Estimates, from a fitted model

For each compound: ML-estimated fundamental gap [electron-volts]; ML-estimated fusion temperature [kelvin]; ML-estimated thermal conductivity [W/m·K]
Cu₃I₀.₂Br₀.₈O₀.₃₉₆: 1.87 1050 1.0
Au1 K1 Se4: 1.49 763 0.8
BaFe1.79Se2.7O0.3: 0.32 1340 1.3
La₀.₀₅Pr₂.₉₅RuO₇: 1.30 2023 1.7
In1 Pt1 Ta1: 1.20 1848 7.5
Sn₀.₇In₀.₃S: 1.17 1013 0.8
Ba₂MnAg₁.₈₆Se₁.₉Si₀.₁O₂: 1.27 1466 1.2
Sc₁.₆Al₀.₄BP₃O₁₂: 6.80 1471 5.0